ML-r2SCAN+rVV10 and r2SCAN predicts that Cs2Se2Te in R3m has a magnitude of the hydrostatic piezoelectric coefficient dh of 8.43 pC/N.

ML-r2SCAN+rVV10 and r2SCAN gives calcium phosphide (Ca3P4) in Fdd2 a magnitude of the hydrostatic piezoelectric coefficient dh of 1.21 pC/N.

ML-r2SCAN+U and HSE06 predicts that CoLaTeO6 in P312 has a magnitude of the hydrostatic piezoelectric coefficient dh of 0.00 pC/N.

ML-r²SCAN gives cubic BSb a magnitude of the hydrostatic piezoelectric coefficient dh of 0.00 pC/N.

ML-r²SCAN gives Al3Be6Sr2BaAs9 in P63 a magnitude of the hydrostatic piezoelectric coefficient dh of 0.74 pC/N.

ML-r2SCAN+rVV10 and r2SCAN gives ordered InSb0.5P0.5 in I-42d a magnitude of the hydrostatic piezoelectric coefficient dh of 0.01 pC/N.

ML-r²SCAN gives silver ruthenium platinum fluoride (Ag4RuPtF12) in Amm2 a magnitude of the hydrostatic piezoelectric coefficient dh of 2.28 pC/N.

ML-r²SCAN gives GaInZnTe2O2 in P1 a magnitude of the hydrostatic piezoelectric coefficient dh of 5.13 pC/N.

ML-r2SCAN+rVV10 and r2SCAN predicts that Ca5OS4 in I4 has a magnitude of the hydrostatic piezoelectric coefficient dh of 2.86 pC/N.

ML-r²SCAN gives Nd4O4Te3 in P63 a magnitude of the hydrostatic piezoelectric coefficient dh of 0.66 pC/N.

ML-r²SCAN predicts that cadmium gallium aluminum selenide (Cd3GaAlSe6) in R3 has a magnitude of the hydrostatic piezoelectric coefficient dh of 1.06 pC/N.

ML-r2SCAN+U and HSE06 predicts that strontium cobalt tungsten oxide (SrCoW2O8) in P1 has a magnitude of the hydrostatic piezoelectric coefficient dh of 1.99 pC/N.